Surrogate-model predictions for possibly hypothetical materials.

With ML-r2SCAN with HSE06 band edges, we obtain for O-site N (N(O)) in Au3LuO6 (P-1) (remark: further charges may be stable) a (-1/0) CTL above the VBM of 2.17 eV.
With ML-HSE, we obtain for Sb on Te's site in HgCd7Te8 (F-43m) (remark: further charges may be stable) a (-1/0) CTL above the VBM of 0.29 eV.
Calculations on Sb-site Si (Si(Sb)) in 6H-perovskite Ba3MgSb2O9 with ML-r2SCAN with HSE06 band edges (remark: further charges may be stable) yield a (-1/0) CTL above the VBM of 1.75 eV.
Calculations on Nb-site W (W(Nb)) in Cu3NbTe4 (P-43m) with ML-DD-RSH-CAM (remark: further charges may be stable) yield a (-1/0) CTL above the VBM of 1.53 eV.